compound; symmetry; case; method; remark; result
B0.51Hf0.35Si0.14O0.698N0.698 glass; -; -; ML-r2SCAN+rVV10; a learned potential made the glass; mass density (ρ) 5.45 g/cm³
Fe5Co5Ge3Au3; Imm2; -; ML-DFT-r2SCAN; -; modulus of rigidity 47.8 GPa
As3P2O15; P6322; -; ML-DFT-r2SCAN; -; electron-phonon resistivity at 300 K 57 micro-ohm cm
Ca2SbH; P4/nmm; -; ML-DFT-HSE06; -; ε∞ 7.86
RbF (100)/cubic ZnS (110); -; -; ML-r2SCAN+rVV10 with HSE06 band edges; -; band offset VBM(RbF) − VBM(ZnS) -2.32 eV
GaS (gallium monosulfide); P63/mmc; V_Ga center, at the allowed chemical potentials that minimize its formation energy; ML-r2SCAN+rVV10 with HSE06 band edges; further charges may be stable; E_form (EF at midgap) 1.93 eV
amorphous Nb0.7Ta0.3O2.5 on InAlAs2; -; -; ML-r2SCAN with hybrid band edges; "a learned potential made the glass; this method failed a lab check"; band offset CBM(Nb0.7Ta0.3O2.5) − CBM(InAlAs2) 0.41 eV
scandium zirconium palladium silicide (Sc2ZrPd4Si4); Immm; -; ML-DFT-r2SCAN; -; electron-phonon resistivity at 300 K 59 micro-ohm cm